Surrogate-model predictions

{"formula": "indium gallium zinc oxide", "sg": "P2/m", "case": "Zn_Ga–Y_In complex, long-range-ordered alloy", "xc": "estimated HSE06 hybrid DFT", "remark": "shallow levels aren't counted", "acceptor ionization energy (0/-1) [eV]": 0.65}
{"formula": "monoclinic hafnium(IV) oxide", "case": "Sr_Hf–Mn_Hf complex", "xc": "estimated HSE06 hybrid DFT", "remark": "shallow levels aren't counted", "transition level (-3/-4) above E_v [eV]": 3.53}
{"formula": "bixbyite diindium trioxide", "case": "Ti_In–Fe_In complex", "xc": "surrogate HSE06 hybrid DFT", "remark": "shallow levels aren't counted", "double donor level (+2/+1) above E_v [eV]": 0.28}
{"formula": "wurtzite AlN", "sg": "P63mc", "case": "C on Al's site next to a vacancy of Al", "xc": "surrogate HSE06 hybrid DFT", "remark": "shallow levels aren't counted", "donor level (+1/0) above E_v [eV]": 1.35}
{"formula": "monoclinic zirconium(IV) oxide", "case": "Fe_Zr–Ba_Zr complex", "xc": "ML-estimated HSE06 hybrid DFT", "remark": "shallow levels aren't counted", "double acceptor level (-1/-2) above E_v [eV]": 2.04}
{"formula": "HfSiO4", "sg": "I41/amd", "case": "Ag on Hf's site next to interstitial H", "xc": "ML-predicted HSE06 hybrid DFT", "remark": "shallow levels aren't counted", "double acceptor level (-1/-2) above E_v [eV]": 1.81}
{"formula": "wurtzite zinc monoxide", "case": "Ti_Zn–Si_Zn complex", "xc": "ML-predicted HSE06 hybrid DFT", "remark": "shallow levels aren't counted", "transition level (+4/+3) above E_v [eV]": 1.51}
{"formula": "zinc-blende GaAs", "sg": "F-43m", "case": "F on As's site next to Ti on Ga's site", "xc": "ML-HSE06 hybrid DFT", "remark": "shallow levels aren't counted", "double acceptor level (-1/-2) above E_v [eV]": 1.32}
{"formula": "2H-WSe2", "sg": "P63/mmc", "case": "Ga on Se's site next to Ga on W's site", "xc": "estimated HSE06 hybrid DFT", "remark": "shallow levels aren't counted", "acceptor ionization energy (0/-1) [eV]": 0.49}
{"formula": "beta-gallium sesquioxide", "sg": "C2/m", "case": "La_Ga–La_Ga complex", "xc": "surrogate HSE06 hybrid DFT", "remark": "shallow levels aren't counted", "donor level (+1/0) above E_v [eV]": 0.66}
{"formula": "α-quartz silicon(IV) oxide", "case": "Ca_Si–B_Si complex", "xc": "ML-estimated HSE06 hybrid DFT", "remark": "shallow levels aren't counted", "double donor level (+2/+1) above E_v [eV]": 0.13}
{"formula": "diamond (carbon)", "case": "O_i–Li_i complex", "xc": "ML-estimated HSE06 hybrid DFT", "remark": "shallow levels aren't counted", "transition level (+1/-1) above E_v [eV]": 2.84}
{"formula": "wurtzite GaN", "sg": "P63mc", "case": "C on N's site next to Hf on Ga's site", "xc": "ML-estimated HSE06 hybrid DFT", "remark": "shallow levels aren't counted", "donor level (+1/0) above E_v [eV]": 0.32}
{"formula": "zinc blende SiGe", "sg": "F-43m", "case": "defect pair of the Si vacancy and vanadium at the Ge position, long-range-ordered alloy", "xc": "ML-HSE06 hybrid DFT", "remark": "shallow levels aren't counted", "donor level (+1/0) above E_v [eV]": 0.03}
{"formula": "cubic yttrium sesquioxide", "sg": "Ia-3", "case": "N_O–K_Y complex", "xc": "ML-predicted HSE06 hybrid DFT", "remark": "shallow levels aren't counted", "triple donor level (+3/+2) above E_v [eV]": 0.62}
{"formula": "elemental silicon-I", "case": "Si_i–F_Si complex", "xc": "surrogate HSE06 hybrid DFT", "remark": "shallow levels aren't counted", "acceptor ionization energy (0/-1) [eV]": 0.8}
{"formula": "4H-SiC", "sg": "P63mc", "case": "interstitial Be next to interstitial H", "xc": "surrogate HSE06 hybrid DFT", "remark": "shallow levels aren't counted", "transition level (+1/-1) above E_v [eV]": 2.85}
{"formula": "HfZrO4", "sg": "Pc", "case": "N on O's site next to interstitial C, an ordered alloy", "xc": "ML-HSE06 hybrid DFT", "remark": "shallow levels aren't counted", "transition level (+3/+1) above E_v [eV]": 3.34}
{"formula": "zinc blende indium monophosphide", "sg": "F-43m", "case": "O_P–F_P complex", "xc": "surrogate HSE06 hybrid DFT", "remark": "shallow levels aren't counted", "triple donor level (+3/+2) above E_v [eV]": 0.49}
{"formula": "hexagonal boron nitride", "case": "Sb_B–La_B complex", "xc": "ML-HSE06 hybrid DFT", "remark": "shallow levels aren't counted", "donor level (+1/0) above E_v [eV]": 2.61}
{"formula": "alpha-aluminum(III) oxide", "sg": "R-3c", "case": "O_i–As_O complex", "xc": "surrogate HSE06 hybrid DFT", "remark": "shallow levels aren't counted", "transition level (+5/+4) above E_v [eV]": 0.4}
{"formula": "zinc blende gallium monophosphide", "case": "Ta_Ga–C_Ga complex", "xc": "surrogate HSE06 hybrid DFT", "remark": "shallow levels aren't counted", "donor level (+1/0) above E_v [eV]": 1.39}
{"formula": "periclase (magnesium monoxide)", "case": "Sc_Mg–Ge_Mg complex", "xc": "ML-predicted HSE06 hybrid DFT", "remark": "shallow levels aren't counted", "transition level (+3/+1) above E_v [eV]": 3.79}
{"formula": "2H-tungsten(IV) sulfide", "case": "Cd_W–Al_W complex", "xc": "ML-estimated HSE06 hybrid DFT", "remark": "shallow levels aren't counted", "acceptor ionization energy (0/-1) [eV]": 0.02}
{"formula": "sinoite (disilicon dinitride oxide)", "case": "Sr_Si–In_Si complex", "xc": "ML-predicted HSE06 hybrid DFT", "remark": "shallow levels aren't counted", "triple acceptor level (-2/-3) above E_v [eV]": 3.47}
{"formula": "zinc blende ZnSe", "case": "Cu_i–Re_Zn complex", "xc": "ML-estimated HSE06 hybrid DFT", "remark": "shallow levels aren't counted", "double donor level (+2/+1) above E_v [eV]": 1.21}
{"formula": "red copper oxide", "sg": "Pn-3m", "case": "Si_Cu–Ga_Cu complex", "xc": "ML-HSE06 hybrid DFT", "remark": "shallow levels aren't counted", "donor level (+1/0) above E_v [eV]": 1.46}
{"formula": "wurtzite BeO", "sg": "P63mc", "case": "N on O's site next to interstitial Co", "xc": "ML-HSE06 hybrid DFT", "remark": "shallow levels aren't counted", "double donor level (+2/+1) above E_v [eV]": 2.1}
{"formula": "rutile tin(IV) oxide", "case": "Br_O–Al_Sn complex", "xc": "ML-predicted HSE06 hybrid DFT", "remark": "shallow levels aren't counted", "transition level (+4/+2) above E_v [eV]": 0.34}
{"formula": "diamond-cubic germanium", "case": "O_i–C_i complex", "xc": "ML-predicted HSE06 hybrid DFT", "remark": "shallow levels aren't counted", "donor level (+1/0) above E_v [eV]": 0.1}